Compound & Symmetry & System & Theory & Remark & (+1/0) level relative to the valence band maximum [eV] \\
\hline
InAg₂BS₄ & I4̄, #82 & In-site vacancy & ML-r2SCAN with HSE06 band edges & further charges may be stable & 0.49 \\
AgPO3 & Cm & interstitial Ag & ML-HSE & further charges may be stable & 3.10 \\
YNbO₄ (yttrium orthoniobate) & C2/c, #15 & Mo dopant on a Nb site & ML-DD-RSH-CAM & further charges may be stable & 3.79 \\
ZnLa₂SrSe₅ & I4/mcm, #140 & Zr dopant on a La site & ML-HSE & further charges may be stable & 1.32 \\